These calculated values have been blurred a little, so none is exact

When a vacancy on the O sublattice next to the H_i defect in monoclinic HfO2 in P21/c is calculated with approximate HSE06 (remark: the atom fills the vacancy), the binding energy (positive if they attract) (between neutral defects) is 2.53 eV. When C on Si's site next to interstitial Cr in diamond cubic Si in Fd-3m is calculated with approximate HSE06, the neutral-state association energy is 0.51 eV.